Estimated by a model fitted to DFT

According to ML-estimated HSE06, the 1NN complex of a single O interstitial with the Sc_Si substitutional defect in 3C-SiC (F-43m) (remark: shallow levels aren't counted) has a transition level above valence band (+1/0) of 0.49 eV.
At the ML-HSE06 level, a single vacancy complexed with a substitutional vanadium impurity in diamond cubic Si (remark: shallow levels aren't counted) shows a double acceptor level (-/2-) above E_v of 1.08 eV.
At the surrogate hybrid DFT (HSE06) level, S on O's site next to interstitial vanadium (V, which isn't a vacancy) in monoclinic HfO2 (P21/c) shows a binding energy (positive if they attract) (S_O(+4) + vanadium_i(+3) → S_O–vanadium_i(+7)) of -1.95 eV.
At the surrogate HSE06 level, the nearest-neighbour pair of F at a site normally held by O and one C atom in an interstitial position in α-Al2O3 shows a neutral binding energy of 3.99 eV.
At the surrogate HSE06 level, one Mn atom in place of a host Ga atom directly beside substitutional Na on the Ga site in wurtzite GaN (P63mc) (remark: shallow levels aren't counted) shows a position of the +1/0 level above the VBM of 0.38 eV.